{"formula": "tetragonal MnRh3Sr8O16", "sg": "I4/mmm, tetragonal", "xc": "ML-r2SCAN", "abs((N_↑ − N_↓)/(N_↑ + N_↓)) at EF [%]": 67.4}